Machine-learning estimates for materials that may not exist (not simulated directly)

Re(0001)/zircon-type YPO4(100) interface by ML-r2SCAN+rVV10 (remark: this method failed a lab check) => work of separation 0.92 J/m²